amorphous HfTeOx (Hf:Te = 96:4)
functional: ML-r2SCAN+rVV10
remark: a learned potential made the glass
formation energy: -3.64 eV/atom

Fm-3m VN(100) on Pnna GeAsSe(001)
functional: ML-r2SCAN+rVV10
remark: this method failed a lab check
work of separation: 0.58 J/m²

In0.4375Al0.25Ga0.3125As0.375P0.625/GaAs on GaAs(001)
functional: ML-HSE06 with spin–orbit coupling
remark: this method failed a lab check
electron barrier from the first layer into the second: -0.19 eV

amorphous hafnium zirconium oxynitride (Hf₀.₇Zr₀.₃O₀.₉₅₉N₀.₆₉₄)
functional: ML-r2SCAN+rVV10
remark: a learned potential made the glass
formation energy: -2.83 eV/atom

Ru(0001) in contact with LiYF₄(112)
functional: ML-r2SCAN+rVV10
remark: this method failed a lab check
work of separation: 0.62 J/m²

Zn(0001) contact to 1L-PtS₂
functional: ML-r2SCAN+rVV10 with HSE06 band edges
remark: this method failed a lab check
electron barrier: 0.66 eV

BaBi₂ [Cmcm]
functional: ML-r²SCAN
bulk modulus: 32.6 GPa

HO₂Tl [Pmn2₁]
functional: ML-r²SCAN
shear modulus: 37.6 GPa